Properties predicted by machine learning.

ML-r2SCAN with HSE06 band edges predicts that the WIr/Si(111) contact, with Li segregation (remark: this method failed a lab check) has a Schottky barrier to the conduction band of 0.58 eV.
ML-r2SCAN with HSE06 band edges predicts that SrSi on SiGe(110) (remark: this method failed a lab check) has a Schottky barrier to the conduction band of 0.70 eV.
ML-r2SCAN with HSE06 band edges gives the NiSb/Si(111) contact, with Se segregation (remark: this method failed a lab check) a Schottky barrier to the conduction band of 0.42 eV.
ML-r2SCAN with HSE06 band edges predicts that the Ti3Pt/c-BN(110) contact (remark: this method failed a lab check) has a Schottky barrier to the conduction band of 3.23 eV.